However they are worded, all statements below give machine-learned estimates of the named method's results, not calculations or measurements. Some random noise has been added.

For 1L MoTe2 with substitutional N on the Mo site sitting right next to a single Cr adatom, the pair binding energy (energy of the isolated neutral defects minus that of the neutral pair) at the ML-HSE06 level of theory is about 2.51 eV.
The predicted pair binding energy for neutral defects (positive = bound) for Sb on Zn's site next to interstitial Co in zinc-blende ZnS (F-43m), using ML-HSE06, is 2.44 eV.
For the E_bind (positive = bound) for neutral defects of Au on La's site next to Nb on La's site in rhombohedral LaAlO3 (R-3c), ML-HSE06 yields 4.2 eV.
Within the ML-HSE06 approximation, the E_bind for neutral defects (> 0 is attractive) for the Sb(O)-La(Cu) associate in Cu2O (Pn-3m, #224) takes the value 0.90 eV.
If ML-HSE06 is used for Fe on In's site next to interstitial Ag in zinc-blende InP (F-43m), the resulting binding energy (positive if they attract) (between neutral defects) is 0.3 eV.
